Output of a DFT surrogate for materials that may not exist (not calculations):

Compound  Space group  Functional  Static k value
Zn2SnSiP4  I-4  ML-r2SCAN meta-GGA  12.0
Cl2FHInSc  No. 139  ML-r2SCAN and r2SCAN+rVV10  24.9